However they are worded, all statements below give machine-learned estimates of the named method's results, not calculations or measurements. Some random noise has been added.

The ML-predicted HSE06 hybrid DFT total complex binding energy (summed formation energies of the neutral constituents minus that of the neutral cluster) for a vacancy with three Te and one Sn on neighbouring lattice sites in diamond cubic Si (Fd-3m) is 8.4 eV.
Within the ML-predicted HSE06 hybrid DFT approximation, the binding energy Eb (neutral defects, > 0 is attractive) for substitutional bismuth paired with substitutional cadmium (Bi_Si–Cd_Si) in diamond cubic Si (Fd-3m, no. 227) takes the value 1.6 eV.
Question: For interstitial zirconium trapped by a cluster of one P substituted next to a vacancy in Ge (remark: all defects neutral), what is the interstitial-to-cluster binding energy in ML-predicted HSE06 hybrid DFT? Answer: 3.2 eV.
For a Zr dopant on a Ge site neighboring Ru in an interstitial position (Zr(Ge)–Ru(i)) in zinc-blende Si0.5Ge0.5 (F-43m, no. 216, atomically ordered alloy), the association energy (> 0 is attractive) for neutral pair from neutral constituents expected from ML-predicted HSE06 hybrid DFT is 2.1 eV.
ML-predicted HSE06 hybrid DFT puts the stepwise interstitial binding energy for an interstitial tungsten atom added to the SnV cluster in diamond cubic Si (Fd-3m) (remark: all defects neutral) at 2.8 eV.
ML-predicted HSE06 hybrid DFT puts the binding energy (positive if they attract) (between neutral defects) for the complex formed by fluorine at the silicon position and an interstitial hafnium atom (F_Si–Hfᵢ) in zinc blende Si₀.₅Ge₀.₅ (F4̄3m, cubic, long-range-ordered alloy) at 2.9 eV.
What does ML-predicted HSE06 hybrid DFT give for the total binding energy of the vacancy-dopant cluster SnBV in diamond cubic Si (Fd-3m) (remark: all defects neutral)? about 1.7 eV.
For the pair binding energy (positive = bound) for neutral pair from neutral constituents for interstitial B next to interstitial Zr in diamond cubic Si (Fd-3m), the ML-predicted HSE06 hybrid DFT value is 2.3 eV.
This section concerns the complex formed when an extra vanadium atom between lattice sites joins a cluster of one Al substituted next to a vacancy in Ge, whose attachment energy (one extra neutral interstitial joining a neutral cluster, positive if bound) in ML-predicted HSE06 hybrid DFT is 2.26 eV.
Q: What is the ML-predicted HSE06 hybrid DFT binding energy of the added interstitial for one zinc atom in an interstitial position attached to the vacancy-dopant cluster Ga2V in Si (remark: all defects neutral)? A: 3.77 eV.
Estimated binding energy (positive if they attract) (between neutral defects) for a Co(Ge)-O(i) pair in zinc-blende SiGe (chemically ordered alloy) (ML-predicted HSE06 hybrid DFT): about 0.51 eV.
